Formula; Symmetry; System; Functional; Remark; Result
GdCo₂B₆; Immm, orthorhombic; (121) surface; ML-DFT-r2SCAN; -; specific surface energy 2.07 J m-2
elemental rhodium; -; dilute Ca dopant; ML-DFT-r2SCAN; -; dissolution energy from the elemental solute 0.47 eV
Nd₂AlSi₄Ag₄W₄; I4/mmm, tetragonal; -; ML-DFT-r2SCAN; -; free-carrier plasma frequency 2.99 eV
NaCo(SeO3)2; Pnma; (001) surface, from the bulk band edges; ML-r²SCAN+U; -; VBM depth below vacuum 6.38 eV
ML WS₂ supported on Bi(011̄2); -; -; ML-r²SCAN+rVV10 with HSE06 band edges; this method failed a lab check; Schottky barrier height for electrons 0.52 eV
Ba₃Ag₄Al₄; Cmcm, orthorhombic; -; ML-DFT-r2SCAN; -; formation energy per atom -0.27 eV/atom
rhombohedral LiRhO₂(101̄4) grown on ZrSeS(001) [P4/nmm]; -; -; ML-r²SCAN+rVV10; this method failed a lab check; work of separation 0.88 J m-2
RbN; P1̄, triclinic; (102) surface; ML-DFT-r2SCAN; -; specific surface energy 0.15 J m-2
LuTaNbO₆; P3₁, trigonal; -; ML-r²SCAN+U; -; formation energy per atom -3.30 eV/atom
YGa₂ deposited on AlGaSb₂(001); -; -; ML-DFT-r2SCAN; -; interfacial energy σ 0.39 J m-2
a-TaSiHfOx (Ta:Si:Hf = 66:21:13); -; -; ML-DFT-r2SCAN; a learned potential made the glass; εs 13.7
GeSiS₃; P2₁/c, monoclinic; neutral sulfur vacancy defect, sulfur-rich environment; ML-r²SCAN+rVV10; -; ΔEf 2.29 eV
tetragonal XeF₂(101)/rhombohedral BaTiO₃(112̄0) heterostructure; -; -; ML-r²SCAN+rVV10 with HSE06 band edges; -; valence band step from the substrate to the film -1.12 eV
MoRh₄; Immm, orthorhombic; -; ML-DFT-r2SCAN; -; bulk modulus 291 GPa
CsSrBi; Pnma, orthorhombic; strontium vacancy defect, in the growth regime where the defect forms most readily; ML-r²SCAN+rVV10 with HSE06 band edges; further charges may be stable; energy of defect formation with the Fermi level at the gap centre 1.64 eV
a-Ga-Sr-O-N (cation ratio Ga:Sr = 88:12, N/(N+O) = 0.32); -; -; ML-DFT-HSE06; a learned potential made the glass; estimated band gap (tail states included) 3.20 eV